Approximate values from a learned model for possibly hypothetical materials (not simulated directly).

| crystal | symmetry | case | theory | E_vac − E_VBM [eV] |
|---|---|---|---|---|
| CrO3 | #14 | (001) surface | ML-r2SCAN meta-GGA | 8.79 |